| compound | method | remark | EF − Ev at the interface [eV] |
|---|---|---|---|
| hexagonal Ti3Al(10-10)/orthorhombic BeSiN2(010), lattice match 3 | ML-r2SCAN+rVV10 with HSE06 band edges | this method failed a lab check | 3.52 |
| cubic NbIr3(111)/tetragonal Zr3GeO8(001) | ML-r2SCAN+rVV10 with HSE06 band edges | this method failed a lab check | 3.85 |
| tetragonal TaNi2(110)/Sr2OTe(001) [P4/nmm] | ML-r2SCAN+rVV10 with HSE06 band edges | this method failed a lab check | 2.16 |
| orthorhombic SrSn(111)/tetragonal PbTiO3(100) | ML-r2SCAN+rVV10 with HSE06 band edges | this method failed a lab check | 2.68 |
| cubic Ag(100)/trigonal CaZn2P2(0001) | ML-r2SCAN+rVV10 with HSE06 band edges | this method failed a lab check | 0.62 |
| orthorhombic TiGe2(001)/cubic SrCl2(110) | ML-r2SCAN+rVV10 with HSE06 band edges | this method failed a lab check | 4.30 |
| hexagonal Nb3Se4(10-10)/tetragonal ZrSiO4(110) | ML-r2SCAN+rVV10 with HSE06 band edges | this method failed a lab check | 5.18 |
| hexagonal Ti2GaN(0001)/cubic ScNiBi(100) | ML-r2SCAN+rVV10 with HSE06 band edges | this method failed a lab check | -0.03 |
| Im-3m Mo(111) on Pnma Ca2Si(001) | ML-r2SCAN+rVV10 with HSE06 band edges | this method failed a lab check | 0.28 |
| cubic AuZn(100)/cubic K2S(110) | ML-r2SCAN+rVV10 with HSE06 band edges | this method failed a lab check | 2.48 |
| hexagonal ScB2(10-11)/cubic BeTe(100) | ML-r2SCAN+rVV10 with HSE06 band edges | this method failed a lab check | 0.90 |
| cubic NiSi2(110)/cubic BaSnO3(110) | ML-r2SCAN+rVV10 with HSE06 band edges | this method failed a lab check | 3.12 |
| P63/mmc PtSb(10-10) on Fddd Sc2Te3(001) | ML-r2SCAN+rVV10 with HSE06 band edges | this method failed a lab check | 0.00 |
| Pnma PtGe(001) on Cmce BaSiN2(010) | ML-r2SCAN+rVV10 with HSE06 band edges | this method failed a lab check | 0.71 |
| I41/amd Sn(101) on P63/mmc ScAl3C3(0001) | ML-r2SCAN+rVV10 with HSE06 band edges | this method failed a lab check | 0.21 |
| cubic TmAu(111)/hexagonal Li3P(10-10) | ML-r2SCAN+rVV10 with HSE06 band edges | this method failed a lab check; 4f levels left out | 1.46 |
| hexagonal Hf(0001)/trigonal Li2ZrF6(10-10) | ML-r2SCAN+rVV10 with HSE06 band edges | this method failed a lab check | 7.66 |
| tetragonal In(001)/tetragonal Ca4Sb2O(001) | ML-r2SCAN+rVV10 with HSE06 band edges | this method failed a lab check | 0.66 |
| hexagonal Sm(0001)/hexagonal ZnO(11-20) | ML-r2SCAN+rVV10 with HSE06 band edges | this method failed a lab check; 4f levels left out | 2.61 |
| cubic HfRu(110)/cubic Gd2O3(110) | ML-r2SCAN+rVV10 with HSE06 band edges | this method failed a lab check; 4f levels left out | 4.22 |
| cubic ZrN(100)/rhombohedral Ga7Te10(01-12) | ML-r2SCAN+rVV10 with HSE06 band edges | this method failed a lab check | 0.68 |
| orthorhombic BaPd(010)/orthorhombic SrTa2O6(101) | ML-r2SCAN+rVV10 with HSE06 band edges | this method failed a lab check | 4.58 |
| Fm-3m Ag(111) on Pa-3 PtP2(100) | ML-r2SCAN+rVV10 with HSE06 band edges | this method failed a lab check | 0.70 |
| orthorhombic Mo2C(111)/monoclinic Ta2O5(100) | ML-r2SCAN+rVV10 with HSE06 band edges | this method failed a lab check | 3.93 |
| tetragonal Ir3Si(101)/hexagonal AlN(11-20) | ML-r2SCAN+rVV10 with HSE06 band edges | this method failed a lab check | 2.61 |
| hexagonal BaAg5(0001)/cubic NaCl(100) | ML-r2SCAN+rVV10 with HSE06 band edges | this method failed a lab check | 4.63 |
| tetragonal CoPt(001)/hexagonal CdSe(10-10) | ML-r2SCAN+rVV10 with HSE06 band edges | this method failed a lab check | 1.42 |
| cubic HoHg(110)/ZrO2(101) [I41/amd] | ML-r2SCAN+rVV10 with HSE06 band edges | this method failed a lab check; 4f levels left out | 4.79 |
| cubic CoGa(110)/rhombohedral BaGeF6(11-20) | ML-r2SCAN+rVV10 with HSE06 band edges | this method failed a lab check | 6.23 |
| cubic Fe4N(110)/rhombohedral GeTe(11-20) | ML-r2SCAN+rVV10 with HSE06 band edges | this method failed a lab check | 0.14 |
| tetragonal FePt(001)/trigonal La2O2S(0001) | ML-r2SCAN+rVV10 with HSE06 band edges | this method failed a lab check | 3.04 |
| Pm-3m TmAu(110) on I41/a CaWO4(101) | ML-r2SCAN+rVV10 with HSE06 band edges | this method failed a lab check; 4f levels left out | 5.06 |